Task: estimate the ML-DD-RSH-CAM result for actinium on the zinc site in Ag1 In1 S5 Zn3 (space group #1) (remark: further charges may be stable).
Answer: charge-state transition level (1+/0) referenced to the VBM 2.95 eV

Task: estimate the ML-HSE06 result for interstitial copper in silicon (space group #227) (remark: further charges may be stable).
Answer: charge-state transition level (1+/0) referenced to the VBM 1.06 eV

Task: estimate the ML-DD-RSH-CAM result for phosphorus on the chromium site in Al3 Cr2 O12 Y3 (space group #230) (remark: further charges may be stable).
Answer: charge-state transition level (1+/0) referenced to the VBM 5.83 eV

Q: What does ML-r2SCAN with HSE06 band edges give for samarium on the calcium site in orthorhombic CaGe2O5 (remark: further charges may be stable; 4f levels left out)?
A: The charge-state transition level (1+/0) referenced to the VBM is 4.88 eV.

Q: What does ML-r2SCAN with HSE06 band edges give for a native fluorine interstitial in ordered Ga0.5Al0.5F3 (space group #148) (remark: further charges may be stable)?
A: The charge-state transition level (1+/0) referenced to the VBM is 1.40 eV.

Q: What does ML-r2SCAN with HSE06 band edges give for a tungsten-on-lanthanum antisite defect in lanthanum(III) tungstate (space group #60) (remark: further charges may be stable)?
A: The charge-state transition level (1+/0) referenced to the VBM is 3.85 eV.

Task: estimate the ML-HSE06 result for tantalum on the fluorine site in Be2 F6 Mg1 (space group #139) (remark: further charges may be stable).
Answer: charge-state transition level (1+/0) referenced to the VBM 5.68 eV

Q: What does ML-r2SCAN with HSE06 band edges give for chlorine on the oxygen site in F1 La3 Mo4 O16 (space group #2) (remark: further charges may be stable)?
A: The charge-state transition level (1+/0) referenced to the VBM is 3.73 eV.

Q: What does ML-r2SCAN with HSE06 band edges give for silicon on the aluminum site in Al1 Ba10 Sr2 Te15 Ti1 (space group #9) (remark: further charges may be stable)?
A: The charge-state transition level (1+/0) referenced to the VBM is 1.10 eV.

Q: What does ML-r2SCAN with HSE06 band edges give for a native nitrogen interstitial in ordered MgSn0.5Si0.5N2 (space group #38) (remark: further charges may be stable)?
A: The charge-state transition level (1+/0) referenced to the VBM is 1.32 eV.

Q: What does ML-DD-RSH-CAM give for tin on the aluminum site in ordered In0.5Al0.5N (space group #26) (remark: further charges may be stable)?
A: The charge-state transition level (1+/0) referenced to the VBM is 2.82 eV.

Task: estimate the ML-r2SCAN with HSE06 band edges result for a vacancy on the germanium sublattice in calcium orthogermanate (space group #74) (remark: further charges may be stable).
Answer: charge-state transition level (1+/0) referenced to the VBM 1.30 eV

Q: What does ML-HSE06 give for sulfur on the arsenic site in As2 Be1 (space group #15) (remark: further charges may be stable)?
A: The charge-state transition level (1+/0) referenced to the VBM is 0.51 eV.

Task: estimate the ML-HSE06 result for Cl on O's site in KNb3O8 (space group Cmcm) (remark: further charges may be stable).
Answer: charge-state transition level (1+/0) referenced to the VBM 3.67 eV

Q: What does ML-DD-RSH-CAM give for N vacancy in Sr2MgWN4 (space group Pmmn) (remark: further charges may be stable)?
A: The charge-state transition level (1+/0) referenced to the VBM is 3.00 eV.

Task: estimate the ML-r2SCAN result for tin on the aluminum site in alumina (space group #167) (remark: further charges may be stable).
Answer: charge-state transition level (1+/0) referenced to the VBM 5.79 eV

Task: estimate the ML-r2SCAN+rVV10 with HSE06 band edges result for N on P's site in P2S3 (space group P-1) (remark: further charges may be stable).
Answer: charge-state transition level (1+/0) referenced to the VBM 0.31 eV

Q: What does ML-HSE06 give for a vacancy on the sulfur sublattice in Bi1 Lu3 S6 (space group #206) (remark: further charges may be stable)?
A: The charge-state transition level (1+/0) referenced to the VBM is 1.77 eV.

Task: estimate the ML-HSE06 result for barium on the rubidium site in Np1 O3 Rb1 (space group #221) (remark: further charges may be stable).
Answer: charge-state transition level (1+/0) referenced to the VBM 2.50 eV

Task: estimate the ML-HSE06 result for Ba on Cs's site in Cs2UO2(P2O7) (space group Pmmn) (remark: further charges may be stable).
Answer: charge-state transition level (1+/0) referenced to the VBM 3.14 eV

Q: What does ML-r2SCAN+rVV10 with HSE06 band edges give for a native fluorine interstitial in F12 Fe1 Sb2 (space group #2) (remark: further charges may be stable)?
A: The charge-state transition level (1+/0) referenced to the VBM is 0.83 eV.

Task: estimate the ML-r2SCAN with HSE06 band edges result for a vacancy on the lithium sublattice in Li1 Mn1 O4 V1 (space group #63) (remark: further charges may be stable).
Answer: charge-state transition level (1+/0) referenced to the VBM 0.47 eV

Q: What does ML-HSE06 give for phosphorus on the germanium site in Bi2 Ge3 O9 (space group #176) (remark: further charges may be stable)?
A: The charge-state transition level (1+/0) referenced to the VBM is 3.87 eV.

Q: What does ML-HSE06 give for a calcium-on-fluorine antisite defect in Ca1 Cd1 F8 Na1 Y1 (space group #119) (remark: further charges may be stable)?
A: The charge-state transition level (1+/0) referenced to the VBM is 6.27 eV.